Q: What does ML-DFT-r2SCAN give for crystalline Ta3TiN4/a-SiO2 (remark: a learned potential made the glass)?
A: The unrelaxed work of separation is 0.43 J/m2.

Task: estimate the ML-DFT-r2SCAN result for largely disordered Y/a-ZrO2 (remark: a learned potential made the glass).
Answer: unrelaxed work of separation 5.14 J/m2

Q: What does ML-DFT-r2SCAN give for AlRe/a-HfO2 (remark: a learned potential made the glass)?
A: The unrelaxed work of separation is 2.38 J/m2.

Task: estimate the ML-DFT-r2SCAN result for Pd3Co on amorphous HfO2 (remark: a learned potential made the glass).
Answer: unrelaxed work of separation 1.38 J/m2

Task: estimate the ML-DFT-r2SCAN result for crystalline HfTaN2/a-Al2O3, with 4.5 interfacial O atoms per nm² (remark: a learned potential made the glass).
Answer: unrelaxed work of separation 4.54 J/m2

Q: What does ML-DFT-r2SCAN give for crystalline Mo3HfC4/a-HfO2 (remark: a learned potential made the glass)?
A: The unrelaxed work of separation is 1.71 J/m2.

Q: What does ML-DFT-r2SCAN give for Ga/a-HfO2 (remark: a learned potential made the glass)?
A: The unrelaxed work of separation is 0.79 J/m2.

Q: What does ML-DFT-r2SCAN give for crystalline Mo3TiN4 on amorphous ZrO2 with 7 O/nm² between them (remark: a learned potential made the glass)?
A: The unrelaxed work of separation is 3.84 J/m2.